Rough figures, taken from calculations and perturbed at random

We ran approximate DFT-HSE06 on an O vacancy paired with a La-on-Hf substitution (V_{O}–La_{Hf}) in monoclinic hafnium dioxide and found that its pairing energy ((La_{Hf}–V_{O}) (q = +1) from La_{Hf} (q = -1) + V_{O} (q = +2), > 0 is attractive) is 1.51 eV.

When F on O's site next to Mg on In's site in bixbyite In2O3 in Ia-3 is calculated with approximate DFT-HSE06, the pairing energy ((F_{O}–Mg_{In}) (q = +1) from F_{O} (q = +1) + Mg_{In} (q = 0), > 0 is attractive) is 0.66 eV.

When a F interstitial paired with a Ge-on-Si substitution (F_{i}–Ge_{Si}) in quartz (silicon dioxide) in P3221 is calculated with approximate DFT-HSE06 (remark: Ge_Si–F_i can rearrange into a lower defect; F_i can rearrange into a lower defect), the pairing energy (Fermi level at the conduction band minimum, > 0 is attractive) is -0.47 eV.

We ran approximate DFT-HSE06 on a N vacancy paired with a Mn-on-Ga substitution (V_{N}–Mn_{Ga}) in wurtzite gallium(III) nitride in P63mc and found that its pairing energy ((Mn_{Ga}–V_{N}) (q = -1) from Mn_{Ga} (q = -1) + V_{N} (q = 0), > 0 is attractive) is 1.51 eV.

We ran approximate DFT-HSE06 on a Si-on-Al substitution paired with a Cl-on-O substitution (Si_{Al}–Cl_{O}) in α-aluminium oxide in R-3c (remark: some electrons of Si_Al(-2) may be the host's own) and found that its pairing energy ((Cl_{O}–Si_{Al}) (q = -1) from Cl_{O} (q = +1) + Si_{Al} (q = -2), > 0 is attractive) is 1.71 eV.

When a Li interstitial paired with a Na-on-Zn substitution (Li_{i}–Na_{Zn}) in B4 zinc(II) oxide is calculated with approximate DFT-HSE06 (remark: a level of Na_Zn may be missing), the pairing energy (neutral pair from neutral constituents, > 0 is attractive) is 3.48 eV.

We ran approximate DFT-HSE06 on an O vacancy paired with an Al-on-Zn substitution (V_{O}–Al_{Zn}) in indium gallium zinc oxide in P2/m (ordered mixed crystal) and found that its pairing energy ((Al_{Zn}–V_{O}) (q = +1) from Al_{Zn} (q = +1) + V_{O} (q = 0), > 0 is attractive) is -0.36 eV.

When a H interstitial paired with a Be-on-Al substitution (H_{i}–Be_{Al}) in zinc-blende aluminium arsenide in F-43m is calculated with approximate DFT-HSE06, the pairing energy (Fermi level at the valence band maximum, > 0 is attractive) is 1.18 eV.

We ran approximate DFT-HSE06 on a H interstitial paired with Sn on a lattice site (H_{i}–Sn_{Si}) in elemental silicon-I and found that its pairing energy (neutral pair from neutral constituents, > 0 is attractive) is -0.12 eV.

We ran approximate DFT-HSE06 on a P-on-C substitution paired with a Be-on-Si substitution (P_{C}–Be_{Si}) in 4H-carborundum and found that its pairing energy (Fermi level in the middle of the gap, > 0 is attractive) is 1.86 eV.

We ran approximate DFT-HSE06 on a Se vacancy paired with a Ta-on-W substitution (V_{Se}–Ta_{W}) in 2H-tungsten(IV) selenide and found that its pairing energy ((Ta_{W}–V_{Se}) (q = -1) from Ta_{W} (q = -1) + V_{Se} (q = 0), > 0 is attractive) is 0 eV.

When a Zn vacancy paired with a Se vacancy (V_{Zn}–V_{Se}) in zinc-blende ZnSe in F-43m is calculated with approximate DFT-HSE06, the pairing energy ((V_{Se}–V_{Zn}) (q = 0) from V_{Se} (q = +2) + V_{Zn} (q = -2), > 0 is attractive) is 2.21 eV.

We ran approximate DFT-HSE06 on Sn on In's site next to a vacancy of As in CuAu-I ordered InGaAs2 in P-4m2 (an ordered alloy) and found that its pairing energy ((Sn_{In}–V_{As}) (q = +2) from Sn_{In} (q = +1) + V_{As} (q = +1), > 0 is attractive) is -0.27 eV.

When a Ga vacancy paired with a Be-on-Ga substitution (V_{Ga}–Be_{Ga}) in zinc-blende gallium(III) arsenide in F-43m is calculated with approximate DFT-HSE06 (remark: Be_Ga–v_Ga can rearrange into a lower defect; v_Ga can rearrange into a lower defect), the pairing energy ((Be_{Ga}–V_{Ga}) (q = -2) from Be_{Ga} (q = -1) + V_{Ga} (q = -1), > 0 is attractive) is -0.41 eV.

We ran approximate DFT-HSE06 on a Mo vacancy paired with a C-on-S substitution (V_{Mo}–C_{S}) in 2H-molybdenum(IV) sulfide (remark: C_S–v_Mo(-2) can rearrange into a lower defect; C_S–v_Mo can rearrange into a lower defect) and found that its pairing energy ((C_{S}–V_{Mo}) (q = -2) from C_{S} (q = -1) + V_{Mo} (q = -1), > 0 is attractive) is 1.22 eV.

When a Sr vacancy paired with a Sc-on-Ti substitution (V_{Sr}–Sc_{Ti}) in tetragonal strontium titanium oxide in I4/mcm is calculated with approximate DFT-HSE06 (remark: sensitive to the host's soft mode; the perfect host can distort, which the reference lacks; the host may rearrange around Sc_Ti–v_Sr(0); the host may rearrange around v_Sr(0)), the pairing energy ((Sc_{Ti}–V_{Sr}) (q = 0) from Sc_{Ti} (q = -1) + V_{Sr} (q = 0) + h⁺, > 0 is attractive) is 0.32 eV.

When a Nb-on-Zr substitution paired with a N-on-O substitution (Nb_{Zr}–N_{O}) in monoclinic zirconium oxide in P21/c is calculated with approximate DFT-HSE06 (remark: N_O–Nb_Zr(+5) may not be converged), the pairing energy ((N_{O}–Nb_{Zr}) (q = +5) from N_{O} (q = +4) + Nb_{Zr} (q = +1), > 0 is attractive) is -0.22 eV.

We ran approximate DFT-HSE06 on P on a lattice site paired with C on a lattice site (P_{Ge}–C_{Ge}) in diamond-cubic germanium and found that its pairing energy ((C_{Ge}–P_{Ge}) (q = -1) from C_{Ge} (q = 0) + P_{Ge} (q = +1) + 2 e⁻, > 0 is attractive) is -0.05 eV.

We ran approximate DFT-HSE06 on an Y-on-Zr substitution paired with an Al-on-Zr substitution (Y_{Zr}–Al_{Zr}) in ordered Hf0.5Zr0.5O2 in Pc (ordered mixed crystal) and found that its pairing energy ((Al_{Zr}–Y_{Zr}) (q = -2) from Al_{Zr} (q = -1) + Y_{Zr} (q = -1), > 0 is attractive) is 0.24 eV.

When an O-on-N substitution paired with a Li-on-Al substitution (O_{N}–Li_{Al}) in wurtzite aluminium nitride is calculated with approximate DFT-HSE06, the pairing energy (Fermi level in the middle of the gap, > 0 is attractive) is 2.33 eV.

We ran approximate DFT-HSE06 on a N vacancy paired with a Hf-on-Si substitution (V_{N}–Hf_{Si}) in beta-trisilicon tetranitride in P63/m and found that its pairing energy ((Hf_{Si}–V_{N}) (q = -3) from Hf_{Si} (q = -1) + V_{N} (q = -2), > 0 is attractive) is 1.47 eV.

When an O vacancy paired with an Al-on-Mg substitution (V_{O}–Al_{Mg}) in magnesia in Fm-3m is calculated with approximate DFT-HSE06, the pairing energy (neutral pair from neutral constituents, > 0 is attractive) is -0.03 eV.

When a S-on-P substitution paired with a Be-on-In substitution (S_{P}–Be_{In}) in zinc-blende indium(III) phosphide is calculated with approximate DFT-HSE06, the pairing energy ((Be_{In}–S_{P}) (q = 0) from Be_{In} (q = -1) + S_{P} (q = +1), > 0 is attractive) is 0.77 eV.

We ran approximate DFT-HSE06 on Si on the Hf site paired with a B-on-Si substitution (Si_{Hf}–B_{Si}) in hafnon (hafnium orthosilicate) and found that its pairing energy ((B_{Si}–Si_{Hf}) (q = 0) from B_{Si} (q = 0) + Si_{Hf} (q = 0), > 0 is attractive) is 1.35 eV.